Surrogate-model predictions

When copper at an interstitial site next to a silver atom occupying a hafnium lattice site (Cu_i–Ag_Hf) in monoclinic HfO2 is calculated with surrogate HSE06, the binding energy (positive if they attract) (Ag_Hf(-3) + Cu_i(+1) → Ag_Hf–Cu_i(-2)) is 1.43 eV.
We ran surrogate HSE06 on a tungsten atom occupying a gallium lattice site next to a silicon atom occupying an arsenic lattice site (W_Ga–Si_As) in cubic GaAs (remark: shallow levels aren't counted) and found that its transition level above valence band (+2/+1) is 0.52 eV.
We ran ML-predicted HSE06 on Ca on Ti's site next to Nb on Ti's site in rutile TiO2 in P42/mnm and found that its binding energy (positive if they attract) (Ca_Ti(-2) + Nb_Ti(0) → Ca_Ti–Nb_Ti(-2)) is 0.03 eV.
We ran surrogate HSE06 on oxygen at an interstitial site next to a cadmium atom occupying a gallium lattice site (O_i–Cd_Ga) in wurtzite GaN (remark: shallow levels aren't counted) and found that its transition level above valence band (0/-1) is 1.19 eV.
We ran estimated HSE06 on nickel at an interstitial site next to a copper atom occupying a zinc lattice site (Ni_i–Cu_Zn) in wurtzite ZnO in P63mc and found that its binding energy (positive if they attract) (between neutral defects) is 0.97 eV.
We ran ML-estimated HSE06 on a substitutional sulfur dopant next to a substitutional phosphorus dopant (S_Ge–P_Ge) in Ge-I (remark: shallow levels aren't counted) and found that its transition level above valence band (+1/-1) is 0.74 eV.
When Sb on Sn's site next to Si on Sn's site in rutile SnO2 in P42/mnm is calculated with estimated HSE06, the binding energy (positive if they attract) (Sb_Sn(+1) + Si_Sn(+1) → Sb_Sn–Si_Sn(+2)) is -0.21 eV.
We ran surrogate HSE06 on a vacant zirconium site next to an yttrium atom occupying a zirconium lattice site (Va_Zr–Y_Zr) in m-ZrO2 and found that its binding energy (positive if they attract) (Y_Zr(-1) + v_Zr(-4) → Y_Zr–v_Zr(-5)) is -0.5 eV.
When a substitutional magnesium dopant next to a substitutional potassium dopant (Mg_C–K_C) in diamond (C) is calculated with ML-HSE06, the binding energy (positive if they attract) (between neutral defects) is 8.3 eV.
When a substitutional vanadium dopant next to a substitutional phosphorus dopant in diamond cubic Si in Fd-3m is calculated with ML-HSE06, the binding energy (positive if they attract) (Fermi level at the conduction band's bottom) is 0.98 eV.
When a sulfur atom occupying an oxygen lattice site next to a sodium atom occupying a gallium lattice site (S_O–Na_Ga) in monoclinic Ga2O3 is calculated with ML-estimated HSE06, the binding energy (positive if they attract) (Na_Ga(0) + S_O(+4) → Na_Ga–S_O(+4)) is 5.15 eV.
We ran ML-estimated HSE06 on a vacant oxygen site next to a carbon atom occupying an oxygen lattice site (Va_O–C_O) in θ-Al2O3 (remark: shallow levels aren't counted) and found that its transition level above valence band (+4/+2) is 1.26 eV.
When Cl on C's site next to Cl on C's site in 4H-SiC in P63mc is calculated with surrogate HSE06, the binding energy (positive if they attract) (Cl_C(+2) + Cl_C(+2) → Cl_C–Cl_C(+4)) is -0.75 eV.
When beryllium at an interstitial site next to a carbon atom occupying an oxygen lattice site (Be_i–C_O) in ordered Hf0.5Zr0.5O2 in Pc (an ordered alloy) is calculated with ML-predicted HSE06 (remark: shallow levels aren't counted), the transition level below conduction band (+8/+6) is 3.31 eV.
When a cadmium atom occupying an indium lattice site next to a calcium atom occupying an indium lattice site (Cd_In–Ca_In) in bixbyite In2O3 is calculated with ML-estimated HSE06 (remark: shallow levels aren't counted), the transition level below conduction band (0/-1) is 1.47 eV.
When a vacant lanthanum site next to a phosphorus atom occupying an oxygen lattice site (Va_La–P_O) in rhombohedral perovskite LaAlO3 is calculated with ML-estimated HSE06 (remark: shallow levels aren't counted), the transition level above valence band (+4/+2) is 1.09 eV.